{"formula": "monolayer SnO in contact with NbN (100)", "xc": "ML-r2SCAN+rVV10 with HSE06 band edges", "remark": "this method failed a lab check", "n-type Schottky barrier height [eV]": 1.36}